Approximate values from a learned model (not first-principles results).

[ML-r2SCAN] MnFeB6 in Cm, (111) surface: work function = 4.9 eV
[ML-r2SCAN] RaN2 in C2/c, No. 15, (201) surface: work function = 2.0 eV
[ML-r2SCAN] HfIrPd2 in P4/mmm, No. 123, (110) surface: work function = 4.3 eV
[ML-r2SCAN] Hf2Zn2Sn in Cmmm, No. 65, (010) surface: work function = 4.7 eV
[ML-r2SCAN] Co2TaGe in P6_3/mmc, No. 194, (11-24) surface: work function = 4.4 eV
[ML-r2SCAN] Y2RuRhAl in Imm2, No. 44, (110) surface: work function = 3.3 eV
[ML-r2SCAN] YbGaAlSe2O2 in P4, No. 75, (212) surface: work function = 4.2 eV
[ML-r2SCAN] Hf2Ti3Nb4CrC10 in P4mm, (001) surface: work function = 3.7 eV
[ML-r2SCAN] NaY2S3 in P-3m1, No. 164, (01-13) surface: work function = 2.6 eV
[ML-r2SCAN] Y6Ru5Pd in Immm, No. 71, (110) surface: work function = 3.5 eV
[ML-r2SCAN] Ce6P in R-3, No. 148, (01-12) surface: work function = 2.9 eV
[ML-r2SCAN] Ce2Co15Ga2 in R-3m, No. 166, (0001) surface: work function = 4.0 eV
[ML-r2SCAN] Fe2Pd3Cu in R-3m, (10-11) surface: work function = 4.4 eV
[ML-r2SCAN] GdPtGa6 in P4/mmm, No. 123, (112) surface: work function = 4.3 eV
[ML-r2SCAN] Li5Cu6Al in P2/m, No. 10, (20-1) surface: work function = 3.3 eV
[ML-PBEsol] Ta6NiP2 in P-31m, No. 162, (10-10) surface: work function = 4.2 eV